Machine-learning estimates, not calculations

HfO2 [Pca21], interstitial Fe in the first coordination shell of substitutional Mg on the Hf site; estimated HSE06; pair binding energy for a Fermi level at the host's own trapped hole's level 0.42 eV
β-Si3N4, zinc substituting for silicon beside an yttrium atom occupying a silicon site; ML-predicted HSE06; energy released by the reaction Y_Si(+1) + Zn_Si(0) → Y_Si–Zn_Si(+1) 1.05 eV
silicon, substitutional Ag on the Si site directly beside As on the Si sublattice; ML-HSE06; binding energy for E_F pinned at the valence band's top 0.43 eV
monoclinic ZrO2, As on Zr's site next to C on O's site; surrogate HSE06; binding energy (positive if they attract) (As_Zr(+1) + C_O(+6) → As_Zr–C_O(+7)) -0.27 eV
BN [F-43m], complex of Hf in place of one B atom and substitutional La on the B sublattice; ML-predicted HSE06; complex binding energy for total charge +1 0.48 eV
zinc-blende GaSb [F-43m], Ca_Ga-V_Ga complex; ML-HSE06; binding energy for Ca_Ga(-1) + v_Ga(-1) + 2 h⁺ → Ca_Ga–v_Ga(0) 0.51 eV
α-Al2O3 [R-3c], Na_Al substitution beside Na in place of one Al atom; estimated HSE06; binding energy of the -1 complex 1.47 eV
w-AlN, extra, interstitial N atom beside C substituting for N; surrogate HSE06; fixed-charge binding energy for C_N(-1) + N_i(0) → C_N–N_i(-1) 0.85 eV